Machine-learning estimates, not calculations

crystal & theory & remark & ideal work of separation (W_sep) [J/m^2] \\
\hline
Nb3Te(111)/cubic ZnS(111)A interface & surrogate r2SCAN+rVV10 & this method failed a lab check: work of separation & 2.26 \\
P4/mmm CoPt(100) on Pnma SrCaSi(001) & surrogate r2SCAN+rVV10 & this method failed a lab check: work of separation & 2.96 \\